Surrogate-model predictions

* silicon carbide (P6_3mc), V_C-mediated Ba_C diffusion, 4H, q = -4: surrogate DFT-r2SCAN migration barrier 4.27 eV
* scandia (Ia-3), interstitial sulfur (S_i) diffusion, bixbyite, q = -2: surrogate DFT-r2SCAN migration barrier 1.85 eV
* germanium (Fd-3m), V_Ge-mediated Mo_Ge diffusion, diamond-cubic, q = +1: surrogate DFT-HSE06 migration barrier 1.47 eV
* magnesia (Fm-3m), interstitial sodium (Na_i) diffusion, rock-salt, q = +1: ML-estimated DFT-r2SCAN migration barrier 1.12 eV
* silicon (Fd-3m), V_Si-mediated W_Si diffusion, diamond-cubic, q = 0: surrogate DFT-r2SCAN migration barrier 2.25 eV
* Pt (Fm-3m), Ba migration by the vacancy mechanism, fcc, on Pt's site, paired with a vacancy of Pt: estimated DFT-r2SCAN migration barrier 1.83 eV
* aluminum arsenide (F-43m), interstitial carbon (C_i) diffusion, zinc-blende, q = +2: ML-DFT-r2SCAN migration barrier 0.96 eV
* gallium(III) arsenide (F-43m), V_As-mediated F_As diffusion, zinc-blende, q = +1: ML-estimated DFT-r2SCAN migration barrier 2.52 eV
* GeO2 (P42/mnm), C migration by the interstitial mechanism, rutile, charge 0: estimated DFT-r2SCAN migration barrier 1.69 eV
* molybdenum disulphide (P6_3/mmc), interstitial calcium (Ca_i) diffusion, bulk 2H, q = +2: ML-predicted DFT-r2SCAN migration barrier 1.42 eV
* titania (I4_1/amd), V_Ti-mediated Zn_Ti diffusion, anatase, q = -4: surrogate DFT-r2SCAN migration barrier 2.21 eV
* zirconium orthosilicate (I4_1/amd), interstitial sulfur (S_i) diffusion, zircon-type, q = 0: surrogate DFT-r2SCAN migration barrier 0.5 eV
* SnO (P4/nmm), Sb migration by the interstitial mechanism, tetragonal, charge -1: estimated DFT-HSE06 migration barrier 0.78 eV
* gallium antimonide (F-43m), V_Ga-mediated Li_Ga diffusion, zinc-blende, q = -3: surrogate DFT-HSE06 migration barrier 1.71 eV
* titanium disilicide (Fddd), V_Si-mediated F_Si diffusion, C54: ML-DFT-r2SCAN migration barrier 1.19 eV
* aluminum oxide (C2/m), interstitial selenium (Se_i) diffusion, θ-phase, q = -2: ML-estimated DFT-r2SCAN migration barrier 1.26 eV